Rough figures, taken from calculations and perturbed at random

- hafnon, HfSiO4, La on Hf's site next to P on Si's site: approximate HSE06 binding energy associated with La_Hf(-1) + P_Si(-1) → La_Hf–P_Si(-2) 0.21 eV
- 4H-SiC [P63mc], complex of C replacing a Si atom and a missing Si atom: approximate HSE06 (remark: C_Si–v_Si(+1) can rearrange into a lower defect; C_Si–v_Si can rearrange into a lower defect; v_Si can rearrange into a lower defect) complex binding energy with E_F at the valence band's top 0.86 eV
- monoclinic Ga2O3, H atom at an interstitial site beside Be in place of one Ga atom: approximate HSE06 binding energy (attraction positive) for Be_Ga(0) + H_i(+1) → Be_Ga–H_i(+1) 0.4 eV
- HfZrO4 [Pc], C_O-Ta_Hf pair, an ordered alloy: approximate HSE06 (remark: some electrons of C_O–Ta_Hf(-5) may be the host's own; some electrons of Ta_Hf(-3) may be the host's own) fixed-charge binding energy (q = -5) -0.39 eV